Machine-learning estimates, not calculations

crystal; space group; case; method; remark; result
monoclinic HfO2; P21/c; In_Hf-N_i; ML-HSE06 hybrid DFT; shallow levels aren't counted; transition level above valence band (0/-2) 2.89 eV
diamond cubic Si; Fd-3m; P on Si's site next to interstitial Cr; ML-HSE06 hybrid DFT; shallow levels aren't counted; transition level above valence band (+1/0) 1.11 eV
wurtzite AlN; -; Sb_Al-Ti_Al; estimated HSE06 hybrid DFT; shallow levels aren't counted; transition level above valence band (+2/+1) 3.22 eV
2H-MoS2; P63/mmc; N_S-Zn_Mo; estimated HSE06 hybrid DFT; shallow levels aren't counted; transition level above valence band (-2/-3) 1.18 eV
rutile GeO2; P42/mnm; Sb on Ge's site next to Ta on Ge's site; ML-estimated HSE06 hybrid DFT; shallow levels aren't counted; transition level above valence band (+2/0) 3.69 eV
4H-SiC; -; Pt_Si-F_i; surrogate HSE06 hybrid DFT; shallow levels aren't counted; transition level above valence band (+1/0) 0.92 eV
ZnGaInO4; P2/m; Ga_Zn-In_i, compositionally ordered alloy; estimated HSE06 hybrid DFT; shallow levels aren't counted; transition level above valence band (+2/0) 2.81 eV
tetragonal TiSrO3; -; B_Ti-Hf_Ti; estimated HSE06 hybrid DFT; shallow levels aren't counted; transition level above valence band (+1/0) 0.56 eV